Output of a DFT surrogate (not calculations):

At the ML-DFT (r2SCAN) level, non-crystalline (Nb2O5)0.548(Bi2O3)0.375(SiO2)0.077 (remark: a learned potential made the glass) shows a static dielectric constant of 26.4.
At the ML-DFT (r2SCAN) level, a monoclinic IrNiLaSrO6(010) slab [Cm, monoclinic] shows an ionization potential of 4.81 eV.